Estimated by a model fitted to DFT

[estimated r²SCAN+rVV10] CuZn(110) on WB(110) (α-MoB structure) (remark: this method has passed no lab check, and failed one on pairs that react): work of separation = 2.94 J/m²
[estimated r²SCAN+rVV10] Ti5Te4 (110) (I4/m) grown on Ca2Ge (001) (Pnma) (remark: this method failed a lab check: work of separation): work of separation = 0.78 J/m²
[estimated r²SCAN+rVV10] Amm2 BaTiO3(100) on Cmc21 Sr2Nb2O7(010): work of separation = 1.21 J/m²
[estimated r²SCAN+rVV10] BaH2 (011) (Pnma) grown on BaAu2O4 (112) (I4_1/a): work of separation = 3.06 J/m²
[estimated r²SCAN+rVV10] Pm-3n V3Sb(110) on Pm-3m CsBr(110) (remark: this method failed a lab check: work of separation): work of separation = 0.74 J/m²
[estimated r²SCAN+rVV10] Pnma BaCl2(001) on P21/c La2SiO5(10-1): work of separation = 0.78 J/m²
[estimated r²SCAN+rVV10] TaGe2 (10-11) (P6_222) grown on ZnAs2 (100) (P2_1/c) (remark: this method failed a lab check: work of separation): work of separation = 1.28 J/m²
[estimated r²SCAN+rVV10] R-3m Bi2Te2S(0001) on R-3m RbNdS2(10-11): work of separation = 0.21 J/m²
[estimated r²SCAN+rVV10] Fm-3m NaF(100) on Pnma ThSe2(001): work of separation = 0.66 J/m²
[estimated r²SCAN+rVV10] Pm-3m ScRh3(100) on P6/mmm VB2(10-12): work of separation = 5.19 J/m²
[estimated r²SCAN+rVV10] V5Si3 (110) (I4/mcm) grown on Nb2B3 (010) (Cmcm): work of separation = 5.16 J/m²
[estimated r²SCAN+rVV10] TbTe (100) (Fm-3m) grown on W (110) (Im-3m): work of separation = 2.13 J/m²
[estimated r²SCAN+rVV10] Na(110) on LiYF4(101) (scheelite structure) (remark: this method failed a lab check: a work of adhesion's change between two substrates): work of separation = 0.43 J/m²
[estimated r²SCAN+rVV10] Zr (10-10) (P6_3/mmc) grown on IrGe4 (10-11) (P3_121): work of separation = 3.51 J/m²
[estimated r²SCAN+rVV10] TiW (110) (Fd-3m) [bcc (110)] grown on CeO2 (110) (Fm-3m) (remark: this method failed a lab check: work of separation): work of separation = 2.9 J/m²
[estimated r²SCAN+rVV10] AgCd2GaS4 (100) (Pmn2_1) grown on SiC (100) (F-43m): work of separation = 2.48 J/m²
[estimated r²SCAN+rVV10] Pm (0001) (P6_3/mmc) grown on NbB (111) (Cmcm): work of separation = 3.18 J/m²
[estimated r²SCAN+rVV10] Ta2C (10-10) (P-3m1) grown on Hf5Si3 (0001) (P6_3/mcm): work of separation = 4.95 J/m²
[estimated r²SCAN+rVV10] R-3 CaPdF6(01-12) on Pnnm OsP2(001): work of separation = 3.01 J/m²
[estimated r²SCAN+rVV10] Ge (111) (Fd-3m) grown on KAuO2 (001) (Pmmm): work of separation = 0.33 J/m²
[estimated r²SCAN+rVV10] Hf2Ge (101) (I4/mcm) grown on BaCu2S2 (100) (Pnma) (remark: this method failed a lab check: work of separation): work of separation = 2.82 J/m²
[estimated r²SCAN+rVV10] VN (100) (Fm-3m) grown on Ir (100) (Fm-3m): work of separation = 3.3 J/m²
[estimated r²SCAN+rVV10] Ga2AsP (001) (P-4m2) [zincblende (100)] grown on NdSF (001) (P4/nmm): work of separation = 0.98 J/m²
[estimated r²SCAN+rVV10] Pm-3m TiRe(110) on P63/mmc K3Sb(10-10) (remark: this method failed a lab check: work of separation): work of separation = 1.07 J/m²
[estimated r²SCAN+rVV10] Fm-3m PtIn2(111) on Fm-3m LaH2(111): work of separation = 1.4 J/m²
[estimated r²SCAN+rVV10] CdTe (110) (F-43m) grown on ScAuSn (110) (F-43m): work of separation = 1.48 J/m²
[estimated r²SCAN+rVV10] Zr2Se (010) (Pnnm) grown on Ba2Bi2O5 (100) (P2_1/c) (remark: this method failed a lab check: work of separation): work of separation = 1.98 J/m²
[estimated r²SCAN+rVV10] P41212 SiO2(100) on R-3m LiCoO2(0001): work of separation = 1.42 J/m²
[estimated r²SCAN+rVV10] ZrSiSe (001) (P4/nmm) grown on Bi2Ir2O7 (110) (Fd-3m): work of separation = 1.23 J/m²
[estimated r²SCAN+rVV10] P21/m TaSe3(10-1) on Pm-3m CsBr(110) (remark: this method failed a lab check: work of separation): work of separation = 0.25 J/m²
[estimated r²SCAN+rVV10] W (110) (Im-3m) grown on CaAgP (10-10) (P-62m) (remark: this method failed a lab check: work of separation): work of separation = 3.3 J/m²
[estimated r²SCAN+rVV10] YCuS2 (001) (Pnma) grown on ThO2 (111) (Fm-3m): work of separation = 0.64 J/m²